# Learned estimates of DFT results for real and hypothetical materials

Within ML-r²SCAN+U, K4Np3SbO12 [I4/mmm] is found to have an effective mass (holes) of 4.9 m0. Within ML-r²SCAN+rVV10, triclinic CdCeCsTe₃ [P1̄, No. 2] is found to have an effective mass (holes) of 16.1 m0. Within ML-r2SCAN meta-GGA, Mg4O3F2 [C2/m] is found to have an effective mass (holes) of 2.76 m0. orthorhombic C₁₄H₁₀CdI₂O₅ [Amm2, No. 38] was studied in ML-r²SCAN+rVV10, where its effective mass (holes) equals 3.3 m0. Within ML-r²SCAN+rVV10, orthorhombic NpPo₃Ru₃Br₂₂ [Fdd2, No. 43] is found to have an effective mass (holes) of 9.8 m0. Within ML-r2SCAN meta-GGA, Mg₃B₇O₁₃F boracite is found to have an effective mass (holes) of 9.5 m0. Within ML-r2SCAN meta-GGA, rhombohedral Cd₂TeS [R3m, No. 160] is found to have an effective mass (holes) of 0.55 m0. triclinic CuGeAsS [P1̄, No. 2] was studied in ML-r2SCAN meta-GGA, where its effective mass (holes) equals 0.50 m0.